Properties predicted by machine learning for materials that may not exist.

Calculations on Cr replacing Ge (Cr_Ge) in orthorhombic CdGeAsP (I2₁2₁2₁, #24) (Δμ at the growth limit of lowest defect ΔH_f) with ML-r2SCAN with HSE06 band edges (remark: further charges may be stable) yield a formation energy in the +1 charge state with the Fermi level at the valence band maximum of 1.5 eV.
With ML-r2SCAN+rVV10 with HSE06 band edges, we obtain for F replacing S (F_S) in monoclinic BiInS₃ (P2₁/m, #11) (Δμ at the growth limit of lowest defect ΔH_f) (remark: further charges may be stable) a formation energy in the +1 charge state with the Fermi level at the valence band maximum of -0.9 eV.
With ML-r2SCAN with HSE06 band edges, we obtain for H in an interstitial position (Hᵢ) in majindeite (Mg₂Mo₃O₈) (Δμ at the growth limit of lowest defect ΔH_f) (remark: further charges may be stable) a formation energy in the +1 charge state with the Fermi level at the valence band maximum of -0.8 eV.
Calculations on a Br monovacancy (V_Br) in orthorhombic Cr₂Se₂IBr (Imm2, #44) (Δμ at the growth limit of lowest defect ΔH_f) with ML-r2SCAN+rVV10 with HSE06 band edges (remark: further charges may be stable) yield a formation energy in the +1 charge state with the Fermi level at the valence band maximum of 0.8 eV.
Calculations on Y on Ca's site in Sr2CaWO6 (P21/c) (in the growth that favours it most) with ML-r2SCAN with HSE06 band edges (remark: further charges may be stable) yield a formation energy in the +1 charge state with the Fermi level at the valence band maximum of -3.6 eV.
Calculations on H in an interstitial position (Hᵢ) in hexagonal Si₃N₄ (P6₃/m, #176) (Δμ at the growth limit of lowest defect ΔH_f) with ML-r2SCAN with HSE06 band edges (remark: further charges may be stable) yield a formation energy in the +1 charge state with the Fermi level at the valence band maximum of -0.7 eV.
Calculations on a Fr monovacancy (V_Fr) in orthorhombic FrYZnTe₃ (Cmcm, #63) (Δμ at the growth limit of lowest defect ΔH_f) with ML-r2SCAN+rVV10 with HSE06 band edges (remark: further charges may be stable) yield a formation energy in the +1 charge state with the Fermi level at the valence band maximum of 1.6 eV.
Calculations on N replacing S (N_S) in trigonal Li₄P₂S₆ (P3̄m1, #164) (Δμ at the growth limit of lowest defect ΔH_f) with ML-r2SCAN with HSE06 band edges (remark: further charges may be stable) yield a formation energy in the +1 charge state with the Fermi level at the valence band maximum of 2.4 eV.
With ML-r2SCAN with HSE06 band edges, we obtain for As replacing Se (As_Se) in tetragonal Be₂H₂Se (I4̄2d, #122) (Δμ at the growth limit of lowest defect ΔH_f) (remark: further charges may be stable) a formation energy in the +1 charge state with the Fermi level at the valence band maximum of 0.3 eV.
With ML-r2SCAN with HSE06 band edges, we obtain for H in an interstitial position (Hᵢ) in tetragonal Zn₂SnSiAs₄ (I4̄, #82) (Δμ at the growth limit of lowest defect ΔH_f) (remark: further charges may be stable) a formation energy in the +1 charge state with the Fermi level at the valence band maximum of 1.1 eV.
Calculations on Mo on As's site in BaZn2(AsO4)2 (P21/c) (in the growth that favours it most) with ML-r2SCAN with HSE06 band edges (remark: further charges may be stable) yield a formation energy in the +1 charge state with the Fermi level at the valence band maximum of -2.6 eV.
Calculations on Te on As's site in AgAs3P2Se2 (P-4m2) (in the growth that favours it most) with ML-r2SCAN+rVV10 with HSE06 band edges (remark: further charges may be stable) yield a formation energy in the +1 charge state with the Fermi level at the valence band maximum of 0.6 eV.
Calculations on As replacing Te (As_Te) in orthorhombic TeS₂ (Fdd2, #43) (Δμ at the growth limit of lowest defect ΔH_f) with ML-r2SCAN+rVV10 with HSE06 band edges (remark: further charges may be stable) yield a formation energy in the +1 charge state with the Fermi level at the valence band maximum of 0.4 eV.
With ML-r2SCAN with HSE06 band edges, we obtain for Dy replacing Zn (Dy_Zn) in monoclinic Ba₉Rh₂Zn₄O₁₄ (C2/m, #12) (Δμ at the growth limit of lowest defect ΔH_f) (remark: further charges may be stable) a formation energy in the +1 charge state with the Fermi level at the valence band maximum of 0.5 eV.
Calculations on H in an interstitial position (Hᵢ) in triclinic Bi₂₅GaO₃₉ (P1, #1) (Δμ at the growth limit of lowest defect ΔH_f) with ML-r2SCAN with HSE06 band edges (remark: further charges may be stable) yield a formation energy in the +1 charge state with the Fermi level at the valence band maximum of -1.6 eV.
With ML-r2SCAN with HSE06 band edges, we obtain for La replacing Ca (La_Ca) in hexagonal CaLiP (P6̄2m, #189) (Δμ at the growth limit of lowest defect ΔH_f) (remark: further charges may be stable) a formation energy in the +1 charge state with the Fermi level at the valence band maximum of -0.8 eV.
Calculations on a Ge interstitial (Geᵢ) in orthorhombic Ca₂GeS₄ (Pnma, #62) (Δμ at the growth limit of lowest defect ΔH_f) with ML-r2SCAN with HSE06 band edges (remark: further charges may be stable) yield a formation energy in the +1 charge state with the Fermi level at the valence band maximum of 0.7 eV.
With ML-r2SCAN+rVV10 with HSE06 band edges, we obtain for S replacing P (S_P) in orthorhombic Ba₂In₅P₅ (Pnma, #62) (Δμ at the growth limit of lowest defect ΔH_f) (remark: further charges may be stable) a formation energy in the +1 charge state with the Fermi level at the valence band maximum of 0.7 eV.
Calculations on a Sr-on-Zn antisite defect (Sr_Zn) in orthorhombic Sr₂ZnO₃ (Pnma, #62) (Δμ at the growth limit of lowest defect ΔH_f) with ML-r2SCAN with HSE06 band edges (remark: further charges may be stable) yield a formation energy in the +1 charge state with the Fermi level at the valence band maximum of 1.3 eV.
With ML-r2SCAN+rVV10 with HSE06 band edges, we obtain for Al replacing Mg (Al_Mg) in orthorhombic ordered Mg₀.₇₅Hg₀.₂₅Se (Pmn2₁, #31) (Δμ at the growth limit of lowest defect ΔH_f) (remark: further charges may be stable) a formation energy in the +1 charge state with the Fermi level at the valence band maximum of -1.5 eV.
Calculations on Mn on Pr's site in PrInO3 (Pnma) (in the growth that favours it most) with ML-r2SCAN with HSE06 band edges (remark: further charges may be stable) yield a formation energy in the +1 charge state with the Fermi level at the valence band maximum of -0.1 eV.
Calculations on Li in an interstitial position (Liᵢ) in tetragonal MgHfN₂ (I4₁/amd, #141) (Δμ at the growth limit of lowest defect ΔH_f) with ML-r2SCAN with HSE06 band edges (remark: further charges may be stable) yield a formation energy in the +1 charge state with the Fermi level at the valence band maximum of 0.4 eV.
With ML-r2SCAN with HSE06 band edges, we obtain for Sb on Te's site in ZnTe (Pbca) (in the growth that favours it most) (remark: further charges may be stable) a formation energy in the +1 charge state with the Fermi level at the valence band maximum of 1.2 eV.
Calculations on In replacing Cd (In_Cd) in monoclinic Li₂CdGeTe₂Se₂ (C2, #5) (Δμ at the growth limit of lowest defect ΔH_f) with ML-r2SCAN+rVV10 with HSE06 band edges (remark: further charges may be stable) yield a formation energy in the +1 charge state with the Fermi level at the valence band maximum of -0.8 eV.
With ML-r2SCAN+rVV10 with HSE06 band edges, we obtain for Ni replacing Sn (Ni_Sn) in orthorhombic Li₂HgSnSe₄ (Pmn2₁, #31) (Δμ at the growth limit of lowest defect ΔH_f) (remark: further charges may be stable) a formation energy in the +1 charge state with the Fermi level at the valence band maximum of 1.3 eV.
With ML-r2SCAN with HSE06 band edges, we obtain for a K monovacancy (V_K) in orthorhombic K₂BeSe₂ (Ibam, #72) (Δμ at the growth limit of lowest defect ΔH_f) (remark: further charges may be stable) a formation energy in the +1 charge state with the Fermi level at the valence band maximum of 0.9 eV.
With ML-r2SCAN with HSE06 band edges, we obtain for Cl replacing O (Cl_O) in orthorhombic Al₂Mo₃O₁₂ (Pbcn, #60) (Δμ at the growth limit of lowest defect ΔH_f) (remark: further charges may be stable) a formation energy in the +1 charge state with the Fermi level at the valence band maximum of -1.6 eV.
With ML-r2SCAN with HSE06 band edges, we obtain for Al replacing Ge (Al_Ge) in monoclinic Ga₄GeO₈ (C2/m, #12) (Δμ at the growth limit of lowest defect ΔH_f) (remark: further charges may be stable) a formation energy in the +1 charge state with the Fermi level at the valence band maximum of 1.1 eV.
Calculations on Mg replacing Cu (Mg_Cu) in monoclinic Cu₃PSe₃S (Cm, #8) (Δμ at the growth limit of lowest defect ΔH_f) with ML-r2SCAN with HSE06 band edges (remark: further charges may be stable) yield a formation energy in the +1 charge state with the Fermi level at the valence band maximum of 0.5 eV.
Calculations on Cu replacing Mg (Cu_Mg) in trirutile MgTa₂O₆ (Δμ at the growth limit of lowest defect ΔH_f) with ML-r2SCAN with HSE06 band edges (remark: further charges may be stable) yield a formation energy in the +1 charge state with the Fermi level at the valence band maximum of -1.0 eV.
Calculations on Cu in an interstitial position (Cuᵢ) in ABW-type RbAlSiO₄ (Δμ at the growth limit of lowest defect ΔH_f) with ML-r2SCAN with HSE06 band edges (remark: further charges may be stable) yield a formation energy in the +1 charge state with the Fermi level at the valence band maximum of -1.4 eV.
With ML-r2SCAN with HSE06 band edges, we obtain for Cl on S's site in AgCu2AsS4 (I-42m) (in the growth that favours it most) (remark: further charges may be stable) a formation energy in the +1 charge state with the Fermi level at the valence band maximum of 0.6 eV.